Values estimated by a neural network for real and hypothetical materials (not first-principles results)

formula	method	remark	formation energy [eV/atom]
amorphous Te-Ag-Ge (27 at.% Ag and 13 at.% Ge, balance Te)	ML-r²SCAN+rVV10	a learned potential made the glass	0.03